At the ML-r2SCAN+rVV10 level, the (010) surface of ThB2C (Cmmm) shows a surface energy of 1.99 J m⁻².
At the ML-r2SCAN level, the (112) surface of Ta5Nb4Pb7 (I4/mmm) shows a surface energy of 0.93 J m⁻².